an ML model of a learned potential gives amorphous Al0.62Si0.22La0.16O1.61 a mass density of 3.4 g/cm^3.

ML-DFT-r2SCAN predicts that the V3Si/SiGe(110) contact has a γ_int of 1.0 J/m2.

ML-DFT-PBEsol gives TaNb5P5 (C2/m) a modulus of rigidity of 106 GPa.

ML-DFT-HSE06 predicts that CuInBe4S8 (F-43m) has an estimated band gap of 0.0 eV.